Estimated by a model fitted to DFT

Calculations on migration of the antimony interstitial in TiO2 (I41/amd) (anatase, q = +1) with estimated HSE06 yield a migration barrier of 1.14 eV.

With ML-HSE06, we obtain for diffusion of the Te_F-V_F complex in CaF2 (Fm-3m) (fluorite-type, q = -2) a migration barrier of 3.21 eV.

With ML-estimated r2SCAN, we obtain for migration of the silver interstitial in La2O3 (P-3m1) (hexagonal, q = +2) a migration barrier of 0.81 eV.

Calculations on migration of the scandium interstitial in ZrSiO4 (I41/amd) (zircon-type, q = +3) with ML-predicted HSE06 yield a migration barrier of 0.55 eV.

Calculations on migration of the tantalum interstitial in AlN (P63mc) (wurtzite, q = +1) with ML-predicted HSE06 yield a migration barrier of 1.79 eV.

Calculations on W migration by the interstitial mechanism in InGaAs2 (P-4m2) (ordered zinc-blende, charge +4) with ML-predicted r2SCAN yield a migration barrier of 1.52 eV.

Calculations on diffusion of the Cd_Al-V_Al complex in AlAs (F-43m) (zinc-blende, q = -4) with ML-HSE06 yield a migration barrier of 1.83 eV.

Calculations on migration of the chromium interstitial in Si2N2O (Cmc21) (orthorhombic, q = 0) with ML-HSE06 yield a migration barrier of 0.41 eV.

Calculations on migration of the chlorine interstitial in Y2O3 (Ia-3) (bixbyite, q = +1) with surrogate r2SCAN yield a migration barrier of 1.61 eV.

Calculations on N migration by the interstitial mechanism in SnO2 (P42/mnm) (rutile, charge +5) with ML-r2SCAN yield a migration barrier of 1.28 eV.

Calculations on migration of the cadmium interstitial in HfO2 (Pca21) (polar orthorhombic, q = 0) with ML-estimated r2SCAN yield a migration barrier of 1.42 eV.

Calculations on diffusion of the Hf_Ga-V_Ga complex in GaSb (F-43m) (zinc-blende, q = 0) with estimated r2SCAN yield a migration barrier of 1.94 eV.

With surrogate r2SCAN, we obtain for migration of the niobium interstitial in GeO2 (P42/mnm) (rutile, q = +5) a migration barrier of 1.52 eV.

Calculations on migration of the carbon interstitial in GaAs (F-43m) (zinc-blende, q = -2) with surrogate HSE06 yield a migration barrier of 1.12 eV.

Calculations on diffusion of the Hf_Ga-V_Ga complex in GaP (F-43m) (zinc-blende, q = -2) with surrogate HSE06 yield a migration barrier of 2.16 eV.

Calculations on migration of the platinum interstitial in InP (F-43m) (zinc-blende, q = 0) with ML-estimated HSE06 yield a migration barrier of 0.7 eV.

With estimated HSE06, we obtain for diffusion of the Cd_Si-V_Si complex in SiC (P63mc) (4H, q = +1) a migration barrier of 5.27 eV.

Calculations on diffusion of the Se_Ti-V_Ti complex in TiC (Fm-3m) (rock-salt) with estimated r2SCAN yield a migration barrier of 5.07 eV.

With ML-r2SCAN, we obtain for As migration by the vacancy mechanism in Cu (Fm-3m) (fcc, on Cu's site, paired with a vacancy of Cu) a migration barrier of 0.84 eV.

Calculations on diffusion of the Se_O-V_O complex in In2O3 (Ia-3) (bixbyite, q = 0) with ML-estimated r2SCAN yield a migration barrier of 2.92 eV.

With ML-r2SCAN, we obtain for Al migration by the interstitial mechanism in ZrO2 (P21/c) (monoclinic, charge +1) a migration barrier of 2.35 eV.

With surrogate r2SCAN, we obtain for migration of the chromium interstitial in ZnTe (F-43m) (zinc-blende, q = 0) a migration barrier of 0.57 eV.

With ML-estimated r2SCAN, we obtain for diffusion of the Nb_Ga-V_Ga complex in GaN (P63mc) (wurtzite, q = -1) a migration barrier of 2.72 eV.

Calculations on diffusion of the Au_Si-V_Si complex in CoSi2 (Fm-3m) (fluorite-type) with ML-r2SCAN yield a migration barrier of 1.85 eV.

Calculations on migration of the chromium interstitial in SiGe (F-43m) (ordered zinc-blende, q = 0) with surrogate r2SCAN yield a migration barrier of 0.78 eV.

Calculations on Sb migration by the interstitial mechanism in Y3Al5O12 (Ia-3d) (garnet, charge -1) with ML-r2SCAN yield a migration barrier of 0.71 eV.

Calculations on B migration by the vacancy mechanism in CdTe (F-43m) (zinc-blende, on Cd's site, paired with a vacancy of Cd, charge -1) with ML-predicted HSE06 yield a migration barrier of 2.12 eV.

Calculations on diffusion of the Y_Ni-V_Ni complex in Ni (Fm-3m) (fcc) with ML-predicted r2SCAN yield a migration barrier of 1.49 eV.

Calculations on I migration by the interstitial mechanism in Si3N4 (P63/m) (β-phase, charge +1) with ML-r2SCAN yield a migration barrier of 0.22 eV.

Calculations on migration of the selenium interstitial in SiO2 (P3221) (α-quartz, q = 0) with ML-estimated r2SCAN yield a migration barrier of 0.62 eV.

Calculations on In migration by the interstitial mechanism in WS2 (P63/mmc) (bulk 2H, charge +1) with ML-r2SCAN yield a migration barrier of 1.45 eV.

Calculations on vacancy-mediated Ag diffusion on the N sublattice in rock-salt TiN with ML-estimated r2SCAN yield a migration barrier of 3.57 eV.